ML-r2SCAN gives BaCd2I6 (space group P-31m) a formation energy of -1.14 eV/atom.
ML-r2SCAN predicts that LaSc3Co4 (space group P-31m) has a plasma frequency of 2.79 eV.
ML-r2SCAN+rVV10 predicts that silver(111) on top of ilmenite-type zinc metatitanate (10−14) (remark: this method failed a lab check) has a work of separation of 0.77 J/m².
ML-r2SCAN gives Y2CdSn2F14 (space group P1) a hole mass of 6.5 m_e.
ML-r2SCAN gives Al-P-Sr-O glass (cation ratio Al:P:Sr = 72:22:6) (remark: a learned potential made the glass) a static dielectric constant of 7.07.
ML-r2SCAN+rVV10 with HSE06 band edges predicts that hexagonal boron nitride (0001) on orthorhombic SrCaSi(100) has a valence offset (film less substrate) of -4.45 eV.
ML-r2SCAN+rVV10 predicts that La-doped MgO glass (9 cation % La) (remark: a learned potential made the glass) has a Young's modulus of 116 GPa.
ML-HSE06 + SOC predicts that In0.0625Al0.9375As/In0.25Al0.75As0.6875Sb0.3125 on Ge(110) (remark: this method failed a lab check) has an electron barrier from the first layer into the second of -0.11 eV.